{"compound": "SiAu3Ga8", "space_group": "#221", "method": "ML-r2SCAN", "shear modulus [GPa]": 20.6}
{"compound": "amorphous Ta46Zr45Co9 oxide", "method": "ML-r2SCAN", "remark": "a learned potential made the glass", "static dielectric constant": 20.7}
{"compound": "CdZn3As2Se7", "space_group": "#82", "system": "diffusion of interstitial Cd, ion charge: 2, path: the easiest", "method": "ML-r2SCAN on a learned potential's paths", "migration barrier [eV]": 0.46}
{"compound": "Nb2Te5", "space_group": "P21/m", "system": "neutral Te vacancy, Te-rich", "method": "ML-r2SCAN", "formation energy [eV]": 1.35}
{"compound": "NiRh3Fe8", "space_group": "#164", "system": "(0001) slab", "method": "ML-r2SCAN", "surface energy [J/m²]": 2.38}
{"compound": "BiNbO4", "space_group": "P-1", "system": "interstitial H, in the growth that favours it most", "method": "ML-r2SCAN with HSE06 band edges", "remark": "further charges may be stable", "formation energy with Fermi level in mid gap [eV]": 0.24}
{"compound": "GaAu3K3", "space_group": "#12", "system": "(20-1) slab", "method": "ML-r2SCAN", "work function [eV]": 2.13}
{"compound": "AsMnGeSiN4", "space_group": "#7", "system": "(011) slab", "method": "ML-r2SCAN", "ionization potential [eV]": 5.07}
{"compound": "K₃YBi₂S₆", "space_group": "C2/m, monoclinic", "system": "manganese substitutional on yttrium", "method": "ML-r2SCAN with HSE06 band edges", "remark": "further charges may be stable", "transition level above valence band (0/-1) [eV]": 0.90}
{"compound": "In4RhPt", "space_group": "#140", "method": "ML-r2SCAN", "plasma frequency [eV]": 5.43}
{"compound": "In5Cu2Sr", "space_group": "#71", "system": "neutral Sr vacancy defect (Vac_Sr), Sr-rich regime", "method": "ML-r2SCAN", "formation energy [eV]": 2.40}
{"compound": "Fd-3m LaPt2(100) deposited on P2_1/c La2SiO5(010)", "method": "ML-r2SCAN+rVV10 with HSE06 band edges", "remark": "this method failed a lab check", "electron barrier [eV]": 2.09}